ML-DFT-r2SCAN gives the (1-12) surface of Li31Mg8Mn7N28 [P1] a surface energy σ of 0.84 J/m².
ML-DFT-HSE06 predicts that alpha-zinc silicate has an ε∞ of 2.83.
ML-r2SCAN+rVV10 with HSE06 band edges gives α-Pt2Si (112) on cubic ZnS (110) (remark: this method failed a lab check) a ΦBn of 1.59 eV.
ML-DFT-HSE06 predicts that CaLa2Cr2V2O12 [C2] has an estimated bandgap of 2.64 eV.
ML-DFT-r2SCAN predicts that Sn2Ga4Al3 [C2/m] has a plasma frequency of 7.52 eV.
ML-r2SCAN+rVV10 with HSE06 band edges gives rhombohedral Ni3Se2 (10-11) on cubic ZnS (100) (remark: this method failed a lab check) a ΦBn of 1.89 eV.
ML-DFT-r2SCAN predicts that the V3Ir/amorphous ZrO2 interface (remark: a learned potential made the glass) has a work per unit area to separate the interface without relaxation of 3.48 J/m².
ML-DFT-r2SCAN gives LaMn4Si2Ge4 [Pmmm] an estimated bandgap of 0.00 eV.
ML-DFT-r2SCAN predicts that the (401) surface of Rb2LiTaO4 [C2221] has a valence band maximum below the vacuum level of 4.75 eV.
ML-r2SCAN+rVV10 predicts that CsRbB2Br8 [P-3] (remark: without LO-TO splitting) has a highest phonon wavenumber at q = 0 (without LO–TO splitting) of 607 cm^-1.
ML-DFT-r2SCAN predicts that Ti2Pd3 on Si(001), with segregated Be has an interface energy of 0.23 J/m².
ML-r2SCAN+rVV10 predicts that Sr2AuP [P21/m] has a shear modulus G of 28.3 GPa.